Estimates from a network trained on simulations for materials that may not exist (not simulated directly):

Task: estimate the ML-r²SCAN+rVV10 result for a film of hexagonal Mg(0001) on hexagonal AlN(10-10) (remark: this method failed a lab check).
Answer: ideal work of separation (W_sep) 1.56 J/m2

Q: What does ML-r²SCAN+rVV10 give for P-6m2 WC(10-10) on P42/mnm GeO2(110) (remark: this method failed a lab check)?
A: The ideal work of separation (W_sep) is 0.85 J/m2.

Q: What does ML-r²SCAN+rVV10 give for a film of orthorhombic Hf3AlN(001) on NiAs-type RhTe(10-10) (remark: this method failed a lab check)?
A: The ideal work of separation (W_sep) is 2.78 J/m2.

Q: What does ML-r²SCAN+rVV10 give for a film of orthorhombic Pd2B(010) on orthorhombic Ag2SO4(001) (remark: this method failed a lab check)?
A: The ideal work of separation (W_sep) is 1.29 J/m2.

Q: What does ML-r²SCAN+rVV10 give for a film of hexagonal MoP(10-10) on cubic CdS(100), lattice match 2 (remark: this method failed a lab check)?
A: The ideal work of separation (W_sep) is 1.02 J/m2.

Q: What does ML-r²SCAN+rVV10 give for a film of trigonal HfS2(0001) on cubic ZrOS(110) (remark: this method failed a lab check)?
A: The ideal work of separation (W_sep) is 0.35 J/m2.

Task: estimate the ML-r²SCAN+rVV10 result for a film of hexagonal Re(0001) on rhombohedral Ga2O3(10-11) (remark: this method failed a lab check).
Answer: ideal work of separation (W_sep) 2.24 J/m2

Task: estimate the ML-r²SCAN+rVV10 result for Pm-3m MgPd(110) on R3m GeTe(11-20) (remark: this method failed a lab check).
Answer: ideal work of separation (W_sep) 1.39 J/m2

Task: estimate the ML-r²SCAN+rVV10 result for a film of β-BaB2O4(11-20) on hexagonal V2AlC(0001) (remark: this method failed a lab check).
Answer: ideal work of separation (W_sep) 1.50 J/m2

Task: estimate the ML-r²SCAN+rVV10 result for Cmcm ZrSi2(021) on R-3c AlF3(01-12) (remark: this method failed a lab check).
Answer: ideal work of separation (W_sep) 0.42 J/m2

Q: What does ML-r²SCAN+rVV10 give for a film of hexagonal Ti2AlC(0001) on tetragonal CuInSe2(101) (remark: this method failed a lab check)?
A: The ideal work of separation (W_sep) is 3.16 J/m2.

Q: What does ML-r²SCAN+rVV10 give for a film of hexagonal Ta2AlC(0001) on cubic GeTe(111) (remark: this method failed a lab check)?
A: The ideal work of separation (W_sep) is 2.77 J/m2.

Q: What does ML-r²SCAN+rVV10 give for Im-3m Ta(100) on P21/c As2Se3(010) (remark: this method failed a lab check)?
A: The ideal work of separation (W_sep) is 3.69 J/m2.

Task: estimate the ML-r²SCAN+rVV10 result for a film of orthorhombic P(010) on anosovite-type Ta3N5(110) (remark: this method failed a lab check).
Answer: ideal work of separation (W_sep) 0.50 J/m2

Task: estimate the ML-r²SCAN+rVV10 result for P63mc BeO(10-10) on F-43m InSb(100), fit 2 (remark: this method failed a lab check).
Answer: ideal work of separation (W_sep) 0.44 J/m2

Q: What does ML-r²SCAN+rVV10 give for a film of orthorhombic AlTaO4(001) on rhombohedral BaTiO3(11-20) (remark: this method failed a lab check)?
A: The ideal work of separation (W_sep) is 2.23 J/m2.

Q: What does ML-r²SCAN+rVV10 give for a film of tetragonal TiGa3(101) on orthorhombic RuAs2(101), lattice match 2 (remark: this method failed a lab check)?
A: The ideal work of separation (W_sep) is 2.89 J/m2.

Task: estimate the ML-r²SCAN+rVV10 result for a film of hexagonal PtSb(10-11) on tetragonal RbAlF4(001) (remark: this method failed a lab check).
Answer: ideal work of separation (W_sep) 0.22 J/m2

Q: What does ML-r²SCAN+rVV10 give for a film of hexagonal BN(0001) on hexagonal AlN(0001)B, lattice match 2 (remark: this method failed a lab check)?
A: The ideal work of separation (W_sep) is 0.65 J/m2.

Q: What does ML-r²SCAN+rVV10 give for a film of 413 MAX phase AlTi4N3(0001) on marcasite-type OsSb2(010) (remark: this method failed a lab check)?
A: The ideal work of separation (W_sep) is 3.26 J/m2.

Task: estimate the ML-r²SCAN+rVV10 result for a film of cubic ScPt3(100) on tetragonal PbF4(001) (remark: this method failed a lab check).
Answer: ideal work of separation (W_sep) 3.19 J/m2

Q: What does ML-r²SCAN+rVV10 give for a film of D0a Cu3Al(100) on monoclinic Te2O5(001) (remark: this method failed a lab check)?
A: The ideal work of separation (W_sep) is 1.56 J/m2.

Task: estimate the ML-r²SCAN+rVV10 result for a film of cubic NaBr(110) on tetragonal SnF4(001) (remark: this method failed a lab check).
Answer: ideal work of separation (W_sep) 0.22 J/m2

Task: estimate the ML-r²SCAN+rVV10 result for Im-3m Nb(110) on Cmcm BaZnOS(011), fit 2 (remark: this method failed a lab check).
Answer: ideal work of separation (W_sep) 1.83 J/m2